Surrogate-model predictions

- cubic Co<sub>2</sub>FeAl(110) deposited on cubic NiMnSb(110): surrogate r2SCAN+rVV10 ideal work of separation (W<sub>sep</sub>) 3.97 J/m2
- Fm-3m Co(110) on I41/amd YVO4(100): surrogate r2SCAN+rVV10 (remark: this method failed a lab check: work of separation) ideal work of separation (W<sub>sep</sub>) 1.16 J/m2
- Pm-3m HoHg(100) on Pnma Sr3SiO(010): surrogate r2SCAN+rVV10 (remark: this method failed a lab check: work of separation) ideal work of separation (W<sub>sep</sub>) 1.77 J/m2
- Fm-3m Ir(111) on Fd-3m YPt2(111): surrogate r2SCAN+rVV10 ideal work of separation (W<sub>sep</sub>) 4.37 J/m2
- SiO<sub>2</sub>(111) (α-cristobalite structure)–Rh(001) interface: surrogate r2SCAN+rVV10 (remark: this method failed a lab check: a work of adhesion's change between two substrates) separation work 1.03 J/m2
- I4/mcm Ni2B(110) on I41/a BaWO4(101): surrogate r2SCAN+rVV10 (remark: this method failed a lab check: work of separation) ideal work of separation (W<sub>sep</sub>) 0.88 J/m2
- Fm-3m Cu(110) on C2/c Cu6Sn5(001): surrogate r2SCAN+rVV10 ideal work of separation (W<sub>sep</sub>) 2.71 J/m2
- TiO<sub>2</sub>(001) (brookite structure)–Sb(0001) interface: surrogate r2SCAN+rVV10 (remark: this method failed a lab check: a work of adhesion's change between two substrates) separation work 0.28 J/m2
- Pnma PdSi(101) on Pm-3m RuAl(110): surrogate r2SCAN+rVV10 ideal work of separation (W<sub>sep</sub>) 3.68 J/m2
- SnO<sub>2</sub>(101) (rutile type)–Bi(0001) interface: surrogate r2SCAN+rVV10 (remark: this method failed a lab check: a work of adhesion's change between two substrates) separation work 0.68 J/m2
- orthorhombic NiB(010) deposited on cubic Cu<sub>3</sub>NbSe<sub>4</sub>(100): surrogate r2SCAN+rVV10 (remark: this method failed a lab check: work of separation) ideal work of separation (W<sub>sep</sub>) 1.05 J/m2
- monoclinic Nb<sub>2</sub>Se<sub>3</sub>(10-1) deposited on monoclinic Pt<sub>3</sub>Si(10-1): surrogate r2SCAN+rVV10 ideal work of separation (W<sub>sep</sub>) 0.99 J/m2